ML estimates for known or invented materials

When TiRu3Al2 (space group P4/mmm) is calculated with ML-r²SCAN, the interband imaginary permittivity ε″ at 1.25 eV is 6.3.

When Fe(TeO₄)F (space group C2/c) (at 300 K) is calculated with ML-r2SCAN+U, the lattice thermal diffusivity (D_lat) is 2.13 mm²/s.

When CuHg2GaSe4 (space group P21/c) is calculated with ML-GW (G₀W₀@r2SCAN), the estimated E_gap with SO coupling is 0.33 eV.

We ran ML-r²SCAN on BaCa4La4Sc4 (space group R-3m) and found that its elastic stiffness constant C33 is 44 GPa.

When Cmcm Sr2Ta2O7(010) on Fm-3m Mg2Ge(110) is calculated with ML-r2SCAN+rVV10, the interface dipole is -1.05 eV.

We ran ML-r2SCAN+SOC on TiCdAl₂As₄ (space group Cm) and found that its valence-band spin-splitting coefficient α is 0.1318 eV Å.

When Y(IO₃)₃ (space group P2₁/c) is calculated with ML-r²SCAN, the spacing of the two lowest CBs is 0.00 eV.

We ran ML-r2SCAN+rVV10 on YLaSb₂ (space group Pmmn) and found that its maximum Drude plasma frequency is 1.52 eV.

When Na₅SrNbP₄ (space group Cc) (at 300 K) is calculated with ML-r2SCAN+rVV10, the percentage of lattice thermal conductivity from wave-like tunnelling is 19.0.

We ran ML-HSE on CdAl₂Se₄ (space group I4̄2m) and found that its refractive index is 2.35.

When InS2 (space group I4/mcm) is calculated with ML-r2SCAN+rVV10, the ρ_calc is 4.61 g/cc.

We ran ML-r2SCAN+rVV10 on LiGaSe₂ (space group Cc) and found that its elastic stiffness constant C33 is 66 GPa.

When CsAgTl₂Se₄ (space group Cmce) is calculated with ML-r²SCAN, the total magnetic moment per atom is 0.000 Bohr magnetons per atom.

When Sc2Zn2Mo3 (space group R-3m) is calculated with ML-r²SCAN, the lowest volume plasmon energy E_p is 13.7 eV.

We ran ML-r2SCAN+rVV10 on BaMnSe₂ (space group Cmcm) (at 300 K) and found that its median free path of the heat carriers is 8.5 nm.

When Sc2NiPtBi2 (space group Pm) is calculated with ML-r2SCAN shifted to the HSE06 gap, the refractive index n (λ = 589 nm) is 4.81.